Output of a DFT surrogate for real and hypothetical materials:

| formula | space group | system | functional | ionization energy [eV] |
|---|---|---|---|---|
| (212) In2TlGdBa2Se9 surface | No. 125 | from the bulk band edges | ML-r2SCAN+rVV10 | 5.11 |
| LaGaAsN3 | P-1 | (010) surface, from the bulk band edges | ML-DFT-HSE06 | 4.77 |